Estimated by a model fitted to DFT

[ML-estimated HSE06] alpha-Al2O3 (R-3c), first-neighbour pair formed by Zr on the Al sublattice and Sr occupying one Al site (remark: shallow levels aren't counted): 0/-1 thermodynamic level below the CBM = 1.49 eV